- AcPuN2I in P2_1/m, no. 11: ML-r²SCAN+rVV10 mean electron effective mass 8.3 electron masses
- BaY2MnHPO2F2 in P6_3mc, no. 186: ML-r2SCAN mean electron effective mass 2.06 electron masses
- Li6CdBr6Cl2 in Fm-3m, no. 225: ML-r²SCAN+rVV10 mean electron effective mass 0.49 electron masses
- C16H28CuTa2O10Se4 in P-1, no. 2: ML-r²SCAN+rVV10 mean electron effective mass 20.3 electron masses
- beta-Co(OH)2: ML-r²SCAN+U+rVV10 mean electron effective mass 0.50 electron masses
- ZnTeF6 in R-3, no. 148: ML-r2SCAN mean electron effective mass 1.02 electron masses
- H10C12I3BrN in P-1, no. 2: ML-r²SCAN+rVV10 mean electron effective mass 3.2 electron masses
- CaCrO4·H2O in Pbca: ML-r2SCAN mean electron effective mass 10.3 electron masses
- Na2SbBr5 in P213: ML-r²SCAN+rVV10 mean electron effective mass 3.1 electron masses
- ScTaO4 in Pnc2, no. 30: ML-r2SCAN mean electron effective mass 1.88 electron masses
- Rb2Rh2O(BO3)2 in P2_1/c, no. 14: ML-r2SCAN mean electron effective mass 3.3 electron masses
- CaZn4O8 in Fmmm, no. 69: ML-r²SCAN+U mean electron effective mass 0.71 electron masses